ML-r²SCAN predicts that Sc₆V₂Fe (P6̄2m, hexagonal) has a volume of 20.8 Å³/atom.
ML-r2SCAN+rVV10 gives C₂₀H₂₀F₆PS₁₂ (P1, triclinic) a volume of 11.9 Å³/atom.
ML-r²SCAN gives Pt₃Mg₃Ir₂Pd (P6̄2m, hexagonal) a volume of 15.2 Å³/atom.
ML-r2SCAN+rVV10 gives Zr5Ga2Sb2 (Cmce) a volume of 21.5 Å³/atom.
ML-r²SCAN predicts that SrPdY₂Fe (P4/mmm, tetragonal) has a volume of 27.1 Å³/atom.
ML-r2SCAN+rVV10 predicts that La₄AgAsTe₂ (P2/m, monoclinic) has a volume of 31.9 Å³/atom.
ML-HSE06 predicts that SrCaNi₄F₁₂ (I4̄2d, tetragonal) has a volume of 12.3 Å³/atom.
ML-r2SCAN+rVV10 predicts that magnesium cyanamide (I4̄m2, tetragonal) has a volume of 12.6 Å³/atom.
ML-r2SCAN+rVV10 gives NbSn2Te2Au3 (P3m1) a volume of 24.4 Å³/atom.
ML-r²SCAN gives Ra₃Y₄O₉ (R32, rhombohedral) a volume of 17.5 Å³/atom.
ML-r2SCAN+U gives ZnV2O(IO4)2 (Pnma) a volume of 14.1 Å³/atom.
ML-r2SCAN+rVV10 predicts that NbMg2 (P63/mmc) has a volume of 19.3 Å³/atom.